Estimated by a model fitted to DFT

According to ML-r2SCAN, Ta migration by the interstitial mechanism in YF3 (Pnma) (orthorhombic, charge +5) has a hopping barrier for long-range diffusion of 2.62 eV. According to estimated HSE06, Hf replacing a Be atom next to Se in place of one O atom in wurtzite BeO has a binding energy evaluated at the conduction band's bottom of 1.01 eV. At the surrogate HSE06 level, the Sc_Al-Te_N complex in wurtzite AlN (remark: shallow levels aren't counted) shows a +2/+1 ionization level above the VBM of 0.82 eV. According to estimated HSE06, one Na atom in an interstitial position and Si at a site normally held by O on neighbouring sites in alpha-quartz SiO2 has a binding energy of the 0 complex of 1.77 eV. At the ML-HSE06 level, a complex of one Li atom in place of a host Zr atom and an extra O atom between lattice sites at nearest-neighbour separation in monoclinic ZrO2 (P21/c) (remark: shallow levels aren't counted) shows a ε(-1/-3) above the valence band maximum of 2.08 eV. At the ML-HSE06 level, a complex of interstitial C and a C atom at an interstitial site in hexagonal La2O3 shows a neutral-state association energy of 2.37 eV. According to estimated HSE06, Si on As's site next to interstitial Fe in cubic AlAs has a charge-conserving binding energy for Si_As(-1) + Fe_i(+1) → Si_As–Fe_i(0) of 0.66 eV. According to ML-HSE06, Ba on Hf's site next to Sr on Hf's site in monoclinic HfO2 has an energy released by the reaction Ba_Hf(0) + Sr_Hf(0) → Ba_Hf–Sr_Hf(0) of 1.71 eV.